Na3Cs3MnBr8 (R-3m)
functional: ML-r2SCAN+U+rVV10 shifted to the HSE06 gap
n⊥c (λ = 589 nm): 1.70